## Tl2Pb2Te3 (I-4, tetragonal)
ML-r²SCAN+rVV10 results
bulk modulus: 27.3 GPa

## La6ScAl2 (C2/m, monoclinic)
ML-DFT (r2SCAN) results
bulk modulus: 34.0 GPa

## TiNbNi2SnRu3 (Fmmm)
ML-r²SCAN+rVV10 results
bulk modulus: 234 GPa

## Li3TaW2Os2Ir4 (P-3m1)
ML-r²SCAN+rVV10 results
bulk modulus: 265 GPa

## ZrP2O5Cl4 (P21/m)
ML-r²SCAN+rVV10 results
bulk modulus: 16.7 GPa

## MgCuSb2Pd2 (P-1, triclinic)
ML-r²SCAN+rVV10 results
bulk modulus: 102 GPa

## F10O13N3 (Cmcm, orthorhombic)
ML-DFT (r2SCAN) results
bulk modulus: 9.4 GPa

## Mg8Ir2Sn (Immm, orthorhombic)
ML-DFT (r2SCAN) results
bulk modulus: 66 GPa

## HfPd4In3 (P4/mmm, tetragonal)
ML-r²SCAN+rVV10 results
bulk modulus: 149 GPa

## K2CdZrTeS3 (Cm, monoclinic)
ML-DFT (r2SCAN) results
bulk modulus: 33.6 GPa

## PdRu3Rh3 (R32)
ML-DFT (r2SCAN) results
bulk modulus: 291 GPa

## Ru8Ni2PdSb4 (I-42m, tetragonal)
ML-DFT (PBEsol) results
bulk modulus: 221 GPa